Machine-learning estimates, not calculations

| formula | symmetry | case | functional | remark | result |
|---|---|---|---|---|---|
| 4H-SiC | - | substitutional Al impurity at the Si site next to a substitutional In impurity at the C site | surrogate hybrid DFT (HSE06) | shallow levels aren't counted | ε(1+/0) − Ev 0.93 eV |
| monoclinic HfO2 | - | substitutional Al impurity at the Hf site next to a substitutional Sr impurity at the Hf site | surrogate hybrid DFT (HSE06) | - | pair binding energy for neutral defects (isolated defects minus complex) 1.73 eV |
| alpha-Al2O3 | R-3c, no. 167 | substitutional Li impurity at the Al site next to an interstitial N atom | estimated hybrid DFT (HSE06) | - | pair binding energy for Fermi energy at the conduction band edge (isolated defects minus complex) -0.76 eV |
| wurtzite GaN | - | substitutional Li impurity at the Ga site next to a substitutional Lu impurity at the Ga site | ML-predicted hybrid DFT (HSE06) | - | pair binding energy for neutral defects (isolated defects minus complex) 0.29 eV |